Task: estimate the ML-r²SCAN and r²SCAN+rVV10 result for CdInAlTe2Se2 (space group P2/c).
Answer: Δn 0.114